Estimates, from a fitted model

compound | ML-estimated enthalpy of formation from the elements [eV/atom]
Ni17Ta2: -0.18
TlK2NaBr6: -1.41
Zn3Se2O9: -1.26
CuCo3Cr2Tm3Se13: -1.01
Ru3Ag6Cs2Se10: -0.39
LiN: -0.33
Rb6Na3La3BeBr20: -2.05
Mn3Al7O15: -3.07